## tin-germanium-sulfur glass (31 at.% Sn, 38 at.% Ge and 31 at.% S)
ML-r2SCAN+rVV10 results
remark: a learned potential made the glass
mass density (ρ): 4.87 g/cc